* (12-1)-oriented Ag1 Sr2 Ta1 Te6 surface (space group P2_1/m): ML-r2SCAN meta-GGA surface energy γ 0.25 J m⁻²
* (100)-oriented Ca3 Cd1 Se4 surface (space group Pmn2_1): ML-r2SCAN+rVV10 surface energy γ 0.53 J m⁻²
* Cu3Ag4Pt (space group I4/mmm), (114) surface: ML-r2SCAN meta-GGA surface energy γ 1.20 J m⁻²
* (0001)-oriented As1 Nb5 Si3 surface (space group P6_3/mcm): ML-r2SCAN meta-GGA surface energy γ 1.93 J m⁻²
* (10-1)-oriented Al13 Co4 surface (space group C2/m): ML-r2SCAN meta-GGA surface energy γ 1.54 J m⁻²
* Zr3Fe2Pt6 (space group Pmmn), (101) surface: ML-r2SCAN meta-GGA surface energy γ 1.98 J m⁻²
* Mg3ZnSe4 (space group P-43m), (100) surface: ML-r2SCAN meta-GGA surface energy γ 0.71 J m⁻²
* (110)-oriented Co4 Hf1 Sb1 Sn2 Ti2 surface (space group Imm2): ML-GGA-PBEsol surface energy γ 1.93 J m⁻²